Machine-learned estimates follow: all values approximate what the named method would give, and none is a calculation or measurement. Some random noise has been added.

The ML-estimated HSE06 functional places the sequential binding energy (energy with which the preformed neutral cluster holds one further neutral interstitial) for the O interstitial attached to a complex of one vacancy and two B on adjoining lattice sites in Si at 2.79 eV.
ML-estimated HSE06 puts the defect-pair binding energy for the first-neighbour pair formed by F on the O sublattice and Zr at a site normally held by Ge in quartz-type GeO2 (remark: all defects neutral) at 1.3 eV.
Evaluating the pairing energy (isolated neutral defects minus neutral pair, positive if bound) for rhombohedral LaAlO3 with the Mo interstitial sitting right next to interstitial Nb with ML-estimated HSE06 gives 2.8 eV.
The short answer is that the ML-estimated HSE06 pair binding energy for substitutional As on the S site as a nearest neighbour of Mn substituting for W in monolayer WS2 (remark: all defects neutral) is 1.1 eV.
Q: What is the ML-estimated HSE06 defect-defect binding energy for Sn on the Ge sublattice directly beside the Br-on-Ge substitution in germanium (remark: all defects neutral)? A: 0.9 eV.
For reference, the ML-estimated HSE06 pairing energy (isolated neutral defects minus neutral pair, positive if bound) for Co occupying one Ge site adjacent to the Pt-on-Ge substitution in SiGe is 0.1 eV.
This section concerns a single Pt atom replacing Si directly beside Cr on the Ge sublattice in SiGe, ordered as zinc blende (the real alloy is random), whose binding energy (energy released when two neutral defects form a neutral pair) in ML-estimated HSE06 is 1.1 eV.
Modelling BAs with one C atom in an interstitial position sitting right next to Te at a site normally held by As with ML-estimated HSE06, one finds that the defect binding energy (pair and separate parts all uncharged, positive means bound) is 0.95 eV.
Within the ML-estimated r2SCAN approximation, the minimum segregation energy (interface minus semiconductor interior, at the most favourable site) for TiGe2 (C54) on Si(111) with an extra Hf atom between lattice sites at the interface (remark: an idealized interface) takes the value about -2.5 eV.
Applied to Ca substituting for W with the Ru_W substitutional defect as its nearest neighbour in bulk 2H-WSe2 (remark: all defects neutral), ML-estimated HSE06 gives the defect-pair binding energy as 0.8 eV.
Entry for interstitial C at the amorphous Ta0.7La0.3O2.2/Si(001) interface (remark: an idealized interface; a learned potential made the glass): ML-estimated r2SCAN segregation energy (best interface site versus semiconductor bulk, negative values favour pile-up) = -1.2 eV.
Q: What is the ML-estimated HSE06 pair binding energy (energy of the isolated neutral defects minus that of the neutral pair) for S at a site normally held by N and the Zn_i defect in adjacent positions in the β-Si3N4 lattice? A: 0.7 eV.
Here the neutral-interstitial binding energy for a vacancy with one P on neighbouring lattice sites in Ge after capturing H at an interstitial site is given by ML-estimated HSE06 as 2.24 eV.
When Ge (Fd-3m) with one Pd atom in place of a host Ge atom sitting right next to Ga substituting for Ge is treated with ML-estimated HSE06, the neutral binding energy (referenced to the two isolated neutral defects, positive if pairing is favoured) is about 0.4 eV.
At the ML-estimated HSE06 level, the binding energy (separated minus paired, all defects neutral) for substitutional Mg on the Si site and the Cr interstitial side by side in Si (Fd-3m) is 2.0 eV.
The ML-estimated HSE06 functional places the association energy (energy released on pairing, with all species neutral) for a pair of adjacent defects in Si comprising Ti on a host lattice site and the Zn-on-Si substitution at 0.85 eV.
The ML-estimated HSE06 value of the binding energy for C at a site normally held by Ti and the O monovacancy in adjacent positions in the TiO2 (P42/mnm) lattice (remark: all defects neutral) is about 0.18 eV.
For a vacancy on the Ga sublattice and Ni on the Ga sublattice on neighbouring sites in β-Ga2O3, the ML-estimated HSE06 binding energy (cost of moving the two defects far apart, all species neutral) is 1.56 eV.
